Machine-learning estimates, not calculations

## bixbyite Sc2O3, interstitial molybdenum diffusion, +6 charge state
ML-predicted DFT (r2SCAN) results
migration barrier: 2.38 eV

## CdTe, interstitial phosphorus diffusion, neutral
surrogate DFT (r2SCAN) results
migration barrier: 0.6 eV

## Ge, interstitial bromine diffusion, -1 charge state
surrogate hybrid DFT (HSE06) results
migration barrier: 1.17 eV

## BAs (space group F-43m), N migration by the interstitial mechanism, zinc-blende, charge +3
ML-predicted hybrid DFT (HSE06) results
migration barrier: 1.53 eV